| crystal | space group | system | method | remark | result |
|---|---|---|---|---|---|
| Mg2Y–Si(110) interface, with interfacial Cl | - | - | ML-DFT-r2SCAN | - | γ_int -0.78 J m⁻² |
| Mn4(P2S6)3 | C2/m, monoclinic | - | ML-r²SCAN+rVV10 | without LO-TO splitting | highest optical phonon frequency at Γ 616 cm⁻¹ |
| Ag2InAlO4 | P312, trigonal | - | ML-DFT-r2SCAN | - | ε_s 9.5 |
| Ba2ErAsO6 | P2_1/c, monoclinic | temperature: 300 | ML-DFT-r2SCAN | - | r2SCAN-BTE orientationally averaged lattice thermal conductivity at 300 K in the isotopically pure limit 3.3 W/(m·K) |